Estimates from a network trained on simulations (not simulated directly).

ML-r2SCAN+rVV10 run on bilayer of ScBr3 (remark: this method failed a lab check) finished: W_sep = 0.18 J/m^2
ML-r2SCAN+rVV10 run on InGe2 (P-3m1), (01-12) surface finished: workfunction = 4.4 eV